Provenance: each value below was estimated by a machine-learned model emulating the named method, and none was calculated or measured. Some random noise has been added.

We report the ML-predicted DFT-r2SCAN minimum segregation energy (interface minus semiconductor interior, at the most favourable site) for tin substituting for Ge at the interface between ZrNi2Ga and Ge(110) (remark: an idealized interface) as -1.04 eV.
Estimated bulk-to-interface transfer energy (dopant energy at the best interface site minus that in the semiconductor) for the Sc_i defect at the plane of contact between MoIr and SiGe(001) (remark: an idealized interface) (ML-predicted DFT-r2SCAN): -3.8 eV.
The ML-predicted DFT-r2SCAN result for the segregation energy per atom (most stable interface position minus a position inside the semiconductor) of YPb2 on Si(111) with interstitial aluminum at the interface (remark: an idealized interface) is -1.74 eV.
Next is one silver atom in an interstitial position at the interface between YSi and SiGe(110) (remark: an idealized interface), where ML-predicted DFT-r2SCAN puts the interfacial segregation energy at -1.2 eV.
This section concerns substitutional magnesium on the Ge site at an interface site in the ZrSi2 (C49)/Ge(110) stack (remark: an idealized interface), whose dopant segregation energy in ML-predicted DFT-r2SCAN is -1.9 eV.
For a single niobium interstitial located at the Si(110)/Sn boundary (remark: an idealized interface), the interface segregation energy (lowest-energy interface site minus semiconductor bulk site) expected from ML-predicted DFT-r2SCAN is -2.02 eV.
If ML-predicted DFT-r2SCAN is used for the Mo_i defect at the interface that Si(110) forms with Mo3Ga (remark: an idealized interface), the resulting dopant segregation energy is -2.9 eV.
If you need the minimum segregation energy (interface minus semiconductor interior, at the most favourable site) for a single ruthenium interstitial at an interface site in the TaCr2/Ge(001) stack (remark: an idealized interface), ML-predicted DFT-r2SCAN gives -2.77 eV.
Entry for interstitial zirconium located at the Si(001)/Rh2Ge boundary (remark: an idealized interface): ML-predicted DFT-r2SCAN interface segregation energy = -3.5 eV.
The segregation energy per dopant atom that ML-predicted DFT-r2SCAN assigns to zirconium at an interstitial site at the interface of Si(110) with an overlayer of IrSi (remark: an idealized interface) is -1.3 eV.
Using ML-predicted DFT-r2SCAN, we find that the interface segregation energy (referenced to the dopant inside the semiconductor, negative if the best interface site attracts it) for hydrogen at an interstitial site at the buried interface of Bi-covered Si(001) (remark: an idealized interface) is -0.3 eV.
Here the interfacial dopant segregation energy for interstitial sodium at the buried interface of Sr5Ge3-covered Ge(110) (remark: an idealized interface) is given by ML-predicted DFT-r2SCAN as -0.50 eV.
Question: For the Ti2Cu3/Si(001) interface with substitutional nitrogen (remark: an idealized interface), what is the segregation energy per dopant atom in ML-predicted DFT-r2SCAN? Answer: -4.3 eV.
